Estimates for ideal, clean interfaces

ML-predicted r²SCAN+rVV10 run on P63/mmc Ru(10-10) on C2/m In2Si2O7(010) (remark: this method failed a lab check: work of separation) finished: work of separation = 2 J/m²